Rough figures, taken from calculations and perturbed at random

Formula, Space group, Case, Theory, Remark, Result
sapphire (Al2O3), -, Ca on Al's site next to Si on Al's site, approximate HSE06, some electrons of Ca_Al–Si_Al(-4) may be the host's own; the host may rearrange around Ca_Al–Si_Al(-4); some electrons of Si_Al(-3) may be the host's own, defect-pair binding energy for Ca_Al(-1) + Si_Al(-3) → Ca_Al–Si_Al(-4) -0.59 eV
polar orthorhombic HfO2, -, V_O vacancy next to a H_i interstitial, approximate HSE06, -, binding energy (positive if they attract) (v_O(0) + H_i(-1) → v_O–H_i(-1)) 0.24 eV
β-Si3N4, -, carbon atom occupying a silicon site paired with a titanium atom occupying a silicon site, approximate HSE06, -, "complex binding energy, C_Si(0) + Ti_Si(-1) → C_Si–Ti_Si(-1) 0.98 eV"
zircon (ZrSiO4), -, La_Zr substitutional defect adjacent to the N-on-O substitution, approximate HSE06, -, binding energy of the complex formed via La_Zr(-1) + N_O(0) → La_Zr–N_O(-1) -0.34 eV
4H-SiC, -, F_C-N_i complex, approximate HSE06, F_C–N_i(+2) can rearrange into a lower defect; F_C–N_i can rearrange into a lower defect; N_i can rearrange into a lower defect, complex binding energy for total charge +2 3.48 eV
periclase (MgO), -, 1NN complex of substitutional Li on the Mg site with the Al-on-Mg substitution, approximate HSE06, -, "complex binding energy, Al_Mg(+1) + Li_Mg(-1) → Al_Mg–Li_Mg(0) 0.88 eV"
monoclinic ZrO2, -, Nb on Zr's site next to interstitial O, approximate HSE06, Nb_Zr–O_i(-3) is lower with its parts further apart; the host may rearrange around Nb_Zr–O_i(-3), energy released by the reaction Nb_Zr(-1) + O_i(-2) → Nb_Zr–O_i(-3) -0.34 eV
wurtzite BeO, -, B_Be-B_Be pair, approximate HSE06, -, pair binding energy at total charge 0 1.94 eV
B4 ZnO, -, Ag at a site normally held by Zn with the H_i defect as its nearest neighbour, approximate HSE06, -, E_B (neutral) 2.72 eV
cubic GaAs, -, Ga_As-Te_As complex, approximate HSE06, -, fixed-charge binding energy (q = +1) 0.19 eV
wurtzite AlN, P63mc, Ga on Al's site next to Li on Al's site, approximate HSE06, -, complex binding energy for total charge -2 0.02 eV
bixbyite In2O3, -, N on O's site next to interstitial F, approximate HSE06, N_O–F_i(+1) can rearrange into a lower defect; the host may rearrange around N_O–F_i(+1); N_O–F_i can rearrange into a lower defect; F_i can rearrange into a lower defect, binding energy (positive if they attract) (N_O(+2) + F_i(-1) → N_O–F_i(+1)) 1.21 eV
hexagonal GaN, -, Be on Ga's site next to Be on Ga's site, approximate HSE06, -, fixed-charge binding energy (q = -1) 0.46 eV
β-Ga2O3, -, Si on Ga's site next to interstitial O, approximate HSE06, -, energy released by the reaction Si_Ga(+1) + O_i(0) → Si_Ga–O_i(+1) 0.3 eV
diamond cubic Si, Fd-3m, extra Cu atom between lattice sites and C at a site normally held by Si side by side, approximate HSE06, -, binding energy (attraction positive) for C_Si(0) + Cu_i(+1) → C_Si–Cu_i(+1) -0.08 eV
HfZrO4, Pc, "nearest-neighbour configuration of Sr substituting for Hf and a single Sr atom replacing Hf, an ordered alloy", approximate HSE06, the host may rearrange around Sr_Hf–Sr_Hf(+1); a lower state of Sr_Hf–Sr_Hf(+1) may be missing; the host may rearrange around Sr_Hf(+2), binding energy evaluated at the host's own trapped hole's level 0.41 eV